{"compound": "a-Si25.5Sr15.6Mg2.2O32.9N23.8", "method": "ML-r²SCAN with HSE06's shift", "remark": "a learned potential made the glass; this method failed a lab check", "predicted Tauc-plot optical bandgap [eV]": 4.64}
{"compound": "amorphous Ga56As27S17", "method": "ML-r²SCAN with HSE06's shift", "remark": "a learned potential made the glass; this method failed a lab check", "predicted Tauc-plot optical bandgap [eV]": 1.07}